Properties predicted by machine learning for real and hypothetical materials (not simulated directly)

Crystal  Symmetry  Case  Theory  Remark  Result
KHg(CN)2I  Cmcm  -  ML-r²SCAN+rVV10  -  single-crystal elastic constant C11 34 GPa
Sb₁₆H₁₆Cl₂O₂Sn  Cc, #9  -  ML-r²SCAN+rVV10 shifted to the HSE06 gap  -  threshold energy for direct absorption of 1 per micrometer 1.70 eV
Lu₃Si₁₀AgSe₁₅S₁₀  Pm, #6  Ag vacancy defect, growth conditions giving the lowest defect formation energy  ML-r²SCAN with HSE06 band edges  further charges may be stable  formation energy E_f of the defect with charge 0 for a Fermi level at the top of the valence band 0.73 eV
CaMg2H6  P4/mmm  -  ML-r²SCAN shifted to the HSE06 gap  -  estimated excess of the optical onset over the energy gap 1.077 eV
Sr-Ca-In-Ga compound SrCaInGa  F4̄3m, #216  -  ML-r2SCAN  -  mass density 4.50 g/cm^3
potassium barium vanadium sulfide KBaVS₄  Pnma, #62  -  ML-r²SCAN+rVV10  -  single-crystal elastic constant C66 10.3 GPa
La-Pd-Ga compound La₃Pd₇Ga₂  P4/m, #83  -  ML-r2SCAN  -  B/G ratio 3.22
manganese zinc rhodium oxide Mn₁₁Zn₂Rh₆O₂₂  Fdd2, #43  -  ML-r²SCAN+U  -  maximum sphere-projected spin moment 4.09 Bohr magnetons
Sb₉H₆Cl₂OSe₂  P1̄, #2  -  ML-r²SCAN+rVV10 shifted to the HSE06 gap  -  optical birefringence (λ → ∞) 0.44
MnThO4  P21/c  at 300 K  ML-r²SCAN+U  -  LTC along the c-axis 5.4 W m⁻¹ K⁻¹
amorphous Hf76Al14La10 oxide  -  -  ML-r²SCAN with HSE06's shift  a learned potential made the glass; this method failed a lab check  refractive index (633 nm) 2.039
Mn-Pt-Al compound MnPt₆Al₅  C2/m, #12  -  ML-r2SCAN  -  TCW 30 K
Ga₆Zn₆Al₆La₉Ca₄  Fmm2, #42  -  ML-r2SCAN  -  smallest principal plasma frequency 1.42 eV
SrPdCuSb2  I-4m2  -  ML-r²SCAN+rVV10  -  DOS(EF) (with SOC) 0.260 per eV per atom
aluminum iron cobalt germanide Al₁₂Fe₂CoGe₃  P3m1, #156  -  ML-r2SCAN  -  wavelength at the reflectance minimum 546 nm
KBeCl2  R-3m  -  ML-r²SCAN + SOC  -  spin splitting ΔCB 0.0 meV